Calculated results with some random noise added

approximate HSE06 predicts that Mg incorporated on the Al sublattice adjacent to Li incorporated on the Al sublattice in aluminum nitride has a trap depth E$_{c}$ − E$_{t}$ (0/-1) of 4.83 eV. approximate HSE06 gives Ca on Al's site next to Y on Al's site in α-Al2O3 (space group R-3c) a complex binding energy (> 0 is attractive) for Fermi energy at the conduction band edge of 0.26 eV. approximate HSE06 gives Hf incorporated on the Y sublattice adjacent to F incorporated on the O sublattice in cubic yttrium oxide a complex binding energy (> 0 is attractive) for F$_{\mathrm{O}}^{•}$ + Hf$_{\mathrm{Y}}^{•}$ -> (F$_{\mathrm{O}}$–Hf$_{\mathrm{Y}}$)$^{••}$ of -0.63 eV. approximate HSE06 gives F on O's site next to Ge on Ga's site in beta-Ga2O3 (space group C2/m) a trap level E$_{t}$ − E$_{v}$ (+2/0) of 3.49 eV. approximate HSE06 predicts that H in an interstitial position adjacent to As incorporated on the N sublattice in gallium nitride has a complex binding energy (> 0 is attractive) for Fermi energy at the valence band edge of -0.36 eV. approximate HSE06 predicts that As interstitial migration in monoclinic hafnium oxide (q=-1) has a migration barrier within the (1 0 0) plane of 2.05 eV. approximate HSE06 gives C on S's site next to Ti on Mo's site in 2H-MoS2 (space group P63/mmc) a trap level E$_{t}$ − E$_{v}$ (0/-1) of 0.39 eV. approximate HSE06 gives a vacancy on the Ga sublattice adjacent to Mg incorporated on the Ga sublattice in gallium arsenide (remark: Mg_Ga–v_Ga(0) can rearrange into a lower defect; the host may rearrange around Mg_Ga–v_Ga(0); Mg_Ga–v_Ga can rearrange into a lower defect) a trap depth E$_{c}$ − E$_{t}$ (0/-2) of 1.19 eV. approximate HSE06 gives a vacancy of O next to interstitial H in α-quartz SiO2 (space group P3221) a complex binding energy (> 0 is attractive) for V$_{\mathrm{O}}^{×}$ + H$_{\mathrm{i}}$′ -> (V$_{\mathrm{O}}$–H$_{\mathrm{i}}$)′ of 0.92 eV. approximate HSE06 predicts that O in an interstitial position adjacent to O incorporated on the N sublattice in β-silicon nitride (remark: the host may rearrange around O_i(-2)) has a complex binding energy (> 0 is attractive) for O$_{\mathrm{N}}^{•}$ + O$_{\mathrm{i}}$′′ -> (O$_{\mathrm{N}}$–O$_{\mathrm{i}}$)′ of 2.75 eV. approximate HSE06 gives O on N's site next to O on N's site in Si2N2O (space group Cmc21) (remark: the host may rearrange around O_N–O_N(0)) a complex binding energy (> 0 is attractive) for Fermi energy at mid-gap of -0.28 eV. approximate HSE06 predicts that Ga incorporated on the Cd sublattice adjacent to Cl incorporated on the Te sublattice in cadmium telluride has a complex binding energy (> 0 is attractive) for neutral pair from neutral constituents of 0.64 eV. approximate HSE06 predicts that a vacancy on the O sublattice adjacent to Al incorporated on the Zr sublattice in ordered Hf$_{0.5}$Zr$_{0.5}$O$_{2}$ (space group Pc) (compositionally ordered alloy) has a trap level E$_{t}$ − E$_{v}$ (-1/-3) of 5.63 eV. approximate r²SCAN predicts that Cu interstitial migration in wurtzite beryllium oxide (q=0, unpaired electrons: 1) has a migration barrier within the (0 0 1) plane of 0.57 eV. approximate HSE06 gives Be on C's site next to P on C's site in C (space group Fd-3m) a complex binding energy (> 0 is attractive) for Fermi energy at the valence band edge of 1.72 eV.